Q: What does ML-r²SCAN give for Na5CoO2Se (P4/mmm)?
A: The equivalent Debye temperature for the first phonon frequency moment is 403 K.

Q: What does ML-r²SCAN give for Al$_3$CrSb$_3$PdO$_{16}$ (P-1, no. 2)?
A: The equivalent Debye temperature for the first phonon frequency moment is 839 K.

Task: estimate the ML-r²SCAN result for Ni$_2$Zn$_3$ (P-3m1, no. 164).
Answer: equivalent Debye temperature for the first phonon frequency moment 322 K

Task: estimate the ML-r²SCAN result for RbGa$_2$As$_2$ (R-3m, no. 166).
Answer: equivalent Debye temperature for the first phonon frequency moment 264 K

Q: What does ML-r²SCAN+U give for Mg$_2$CoSbO$_6$ (C2/m, no. 12)?
A: The equivalent Debye temperature for the first phonon frequency moment is 757 K.

Q: What does ML-r²SCAN give for FeCrRhSe$_4$ (Imma, no. 74)?
A: The equivalent Debye temperature for the first phonon frequency moment is 334 K.

Q: What does ML-r²SCAN+rVV10 give for Sr$_2$ScGaTe$_5$ (Cmc2$_1$, no. 36)?
A: The equivalent Debye temperature for the first phonon frequency moment is 215 K.

Task: estimate the ML-r²SCAN result for GeV$_4$Se$_8$ (F-43m, no. 216).
Answer: equivalent Debye temperature for the first phonon frequency moment 333 K

Task: estimate the ML-r²SCAN+rVV10 result for CsTbCdTe3 (Cmcm).
Answer: equivalent Debye temperature for the first phonon frequency moment 169 K

Q: What does ML-r²SCAN+rVV10 give for BaSr$_3$Sb$_2$O (I4mm, no. 107)?
A: The equivalent Debye temperature for the first phonon frequency moment is 246 K.

Q: What does ML-r²SCAN give for Cs5V2Se6 (P1)?
A: The equivalent Debye temperature for the first phonon frequency moment is 211 K.

Task: estimate the ML-r²SCAN result for Ag2GaFeS4 (I-4).
Answer: equivalent Debye temperature for the first phonon frequency moment 366 K

Task: estimate the ML-r²SCAN+rVV10 result for Rb$_5$Ca$_2$Th$_2$GaS$_{10}$ (R3, no. 146).
Answer: equivalent Debye temperature for the first phonon frequency moment 302 K

Task: estimate the ML-r²SCAN+U result for LuCuO$_3$ (Pbcm, no. 57).
Answer: equivalent Debye temperature for the first phonon frequency moment 677 K

Task: estimate the ML-r²SCAN+rVV10 result for Cd$_3$HfSe$_2$Cl$_6$ (R3m, no. 160).
Answer: equivalent Debye temperature for the first phonon frequency moment 276 K

Task: estimate the ML-r²SCAN+U result for SrYCo$_2$S$_5$ (P2/m, no. 10).
Answer: equivalent Debye temperature for the first phonon frequency moment 380 K